Machine-learning estimates, not calculations

Within estimated r2SCAN meta-GGA, Zrᵢ diffusion in anatase titanium(IV) oxide [I4₁/amd] (q = +2) is found to have a migration barrier of 1.31 eV.